Estimates, from a fitted model

It is known that RbGdZnS3 has an ML-estimated band gap of 3.96 electron volts.
It is known that Zn0.99Pd0.01O has an ML-estimated band gap of 3.34 electron volts.
It is known that Pd0.4Pt0.6SeS has an ML-estimated band gap of 0.96 electron volts.
It is known that KGa(WO4)2 has an ML-estimated band gap of 5.16 electron volts.
It is known that NaPrNi3Se5 has an ML-estimated band gap of 0.03 electron volts.
It is known that K2Cu0.6Ag0.4F4 has an ML-estimated band gap of 1.00 electron volts.
It is known that HfTe2.97W0.03O8 has an ML-estimated band gap of 4.38 electron volts.
It is known that BaGa2GeTe6 (R3, #146) has an ML-estimated band gap of 0.86 electron volts.